These calculated values have been blurred a little, so none is exact.

If you need the interface separation energy for TiN(001)/Al-ended Nb₂AlC(0001), approximate r2SCAN+rVV10 gives 1.77 J/m^2.
Approximate r2SCAN+rVV10 predicts the work of separation per unit area for triclinic Ca₂V₂O₇(001) with a hexagonal MoSe₂(0001) overlayer to be 0.5 J/m^2.
The approximate r2SCAN+rVV10 result for the work of separation per unit area of P-4m2 InGaP2(100) [zincblende (110)] on Pm-3m Ca3SnO(110) is about 1.4 J/m^2.
In this work, the work of separation per unit area for tetragonal Ti₂N(110) with a monoclinic Hf₂Te(001) overlayer at the approximate r2SCAN+rVV10 level is about 2.48 J/m^2.
Within the approximate r2SCAN+rVV10 approximation, the work of separation per unit area for cubic Dy₂O₃(110) with an orthorhombic Sc₂Se₃(001) overlayer takes the value 0.94 J/m^2.
Within approximate r2SCAN+rVV10, the work of separation per unit area for cubic PbS(100) with a cubic NiMnSb(100) overlayer (remark: this method failed a lab check: work of separation) comes to 1.4 J/m^2.
Result for tetragonal Sn(100) with a cubic NbN(100) overlayer, approximate r2SCAN+rVV10 level, work of separation per unit area: 0.97 J/m^2.
The approximate r2SCAN+rVV10 number for the work of separation per unit area of triclinic In₄Sn₃O₁₂(001) with a hexagonal Cd(0001) overlayer (remark: this method failed a lab check: work of separation) is 1.16 J/m^2.
For a system consisting of orthorhombic BiNbO₄(100) with a rhombohedral RbSmS₂(101̄4) overlayer, the approximate r2SCAN+rVV10 work of separation per unit area is 1.21 J/m^2.
For a system consisting of Pm-3m YZn(100) on Fd-3m Ge(100) (remark: this method failed a lab check: work of separation), the approximate r2SCAN+rVV10 work of separation per unit area is 2.29 J/m^2.
For Pm-3m LuPd(100) on P21/m Ir4Si5(001), the work of separation per unit area expected from approximate r2SCAN+rVV10 is 3.9 J/m^2.
Turning to Fd-3m LaMg2(111) on 6H SiC(0001)B (remark: this method failed a lab check: work of separation), the approximate r2SCAN+rVV10 work of separation per unit area amounts to 3.73 J/m^2.
The interface separation energy obtained with approximate r2SCAN+rVV10 for Au(111)/ZnTiO₃(0001) (remark: this method failed a lab check: a work of adhesion's change between two substrates) is 0.8 J/m^2.
Modelling orthorhombic SrCaSn(100) with a trigonal CaZn₂P₂(0001) overlayer with approximate r2SCAN+rVV10, one finds that the work of separation per unit area is about 1.13 J/m^2.
Here the work of separation per unit area for orthorhombic CaSO₄(010) with a cubic RuSi(100) overlayer is given by approximate r2SCAN+rVV10 as about 0.44 J/m^2.
In the case of TiN(001)/ZnO(101̄0) (remark: this method failed a lab check: a work of adhesion's change between two substrates), the interface separation energy from approximate r2SCAN+rVV10 is about 1.94 J/m^2.
